Ge31Sb44Ta25 glass; ML-r²SCAN with HSE06's shift (remark: a learned potential made the glass; this method failed a lab check); predicted optical band gap (Tauc) 1.13 eV
Se34Si11Te55 glass; ML-r²SCAN with HSE06's shift (remark: a learned potential made the glass; this method failed a lab check); predicted optical band gap (Tauc) 0.77 eV
Al0.49B0.27Ge0.24O1.62 glass; ML-r²SCAN with HSE06's shift (remark: a learned potential made the glass; this method failed a lab check); predicted optical band gap (Tauc) 5.11 eV
SiBZrOxNy glass (Si:B:Zr = 86:10:4, O:N = 90:10); ML-r²SCAN with HSE06's shift (remark: a learned potential made the glass; this method failed a lab check); predicted optical band gap (Tauc) 5.56 eV
B8Hf21Se71 glass; ML-r²SCAN with HSE06's shift (remark: a learned potential made the glass; this method failed a lab check); predicted optical band gap (Tauc) 1.92 eV
amorphous Ge19Se51Te30; ML-r²SCAN with HSE06's shift (remark: a learned potential made the glass; this method failed a lab check); predicted optical band gap (Tauc) 1.14 eV
amorphous Al45Si43La12 oxide; ML-r²SCAN with HSE06's shift (remark: a learned potential made the glass; this method failed a lab check); predicted optical band gap (Tauc) 6.60 eV
B0.5Hf0.31Zr0.19O1.75 glass; ML-r²SCAN with HSE06's shift (remark: a learned potential made the glass; this method failed a lab check); predicted optical band gap (Tauc) 5.64 eV